According to ML-r2SCAN with HSE06's shift, amorphous Al59Ta41 oxynitride with 10% N (remark: a learned potential made the glass; this method failed a lab check) has an estimated optical gap E<sub>opt</sub> from Tauc extrapolation of 4.3 eV.